Wherever a method is named below, the value is a machine-learned estimate of what it would give, not a calculation or measurement. Some random noise has been added.

We consider Sb on Ca's site next to Si on F's site in CaF2 (Fm-3m), for which the estimated hybrid DFT (HSE06) pair binding energy (positive means attraction) for neutral defects is 3.8 eV.
Note on the (Te_S + Al_i) complex in 2H-WS2 (#194): binding energy Eb (neutral defects, positive if bound) with estimated hybrid DFT (HSE06) is -0.04 eV.
The table lists the estimated hybrid DFT (HSE06) defect binding energy (pair and separate parts all uncharged, positive means bound) for an added W atom on top of the layer and F substituting for S side by side in WS2 monolayer as about 2.23 eV.
Estimated hybrid DFT (HSE06) puts the E_b for neutral defects (positive = bound) for the Ni-Si pair (NiIn–SiO) in bixbyite indium(III) oxide at 2.39 eV.
Next is the H–S complex (H_N–S_N) in wurtzite GaN (P63mc), where estimated hybrid DFT (HSE06) puts the binding energy (neutral defects, positive means attraction) at about 1.9 eV.
Within estimated hybrid DFT (HSE06), the Eb (energy cost of separating the pair) for neutral pair from neutral constituents for an interstitial Au atom adjacent to a substitutional Sn impurity at the Hf site in ferroelectric orthorhombic HfO2 comes to 0.8 eV.
With the estimated hybrid DFT (HSE06) functional, the pair binding strength (energy by which the neutral pair lies below its separate neutral constituents) for an added B atom on top of the layer trapped at a vacancy left by a missing S atom in WS2 monolayer works out to about 3.3 eV.
What does estimated hybrid DFT (HSE06) give for the pair binding energy (energy released on pairing) for neutral pair from neutral constituents of hydrogen at the selenium position paired with the platinum interstitial in 2H-WSe2? about 2.1 eV.
For Ba on Si's site next to interstitial Li in 3C-SiC (F-43m), we find the estimated hybrid DFT (HSE06) complex binding energy (neutral defects, positive if bound) to be 2.07 eV.
The estimated hybrid DFT (HSE06) value of the binding energy (positive if they attract) (between neutral defects) for a Co interstitial adjacent to a S interstitial (Co_i–S_i) in anatase TiO2 (I41/amd) is about 2.45 eV.
Based on estimated hybrid DFT (HSE06), the binding energy (positive if they attract) (between neutral defects) for the (Coᵢ–Tiᵢ) defect complex in 2H-tungsten disulfide (P6₃/mmc) is estimated at 0.94 eV.
For the Pd_i-Cd_Zn complex in ZnO, the binding energy E_b (neutral defects, energy released on pairing) expected from estimated hybrid DFT (HSE06) is 0.75 eV.
At the estimated hybrid DFT (HSE06) level, the association energy for neutral pair from neutral constituents (positive = bound) for palladium at the aluminum position next to iron at an interstitial site in 2H-aluminium nitride is 2.4 eV.
Q: What is the estimated hybrid DFT (HSE06) E_b (positive means attraction) for neutral pair from neutral constituents for the Y-Cu pair (Y_La–Cu_La) in hexagonal La2O3 (P-3m1, trigonal)? A: -0.01 eV.
If you need the pairing energy (neutral pair from neutral constituents, positive means attraction) for interstitial Pd next to interstitial S in β-Ga2O3 (C2/m), estimated hybrid DFT (HSE06) gives 3.22 eV.
As for the complex formed by nitrogen at the oxygen position and phosphorus at the aluminum position in corundum (aluminum(III) oxide), the E_b for neutral pair from neutral constituents (positive if bound) with estimated hybrid DFT (HSE06) comes out at 6.3 eV.
Our estimated hybrid DFT (HSE06) estimate of the complex binding energy (energy released on pairing) for neutral defects for Ta on Ga's site next to interstitial Pt in zinc-blende GaSb (F-43m) is 1.1 eV.
The binding energy (positive if they attract) (between neutral defects) for Sb on O's site next to Te on O's site in rutile SnO2 (P42/mnm), according to estimated hybrid DFT (HSE06), is about 0.5 eV.
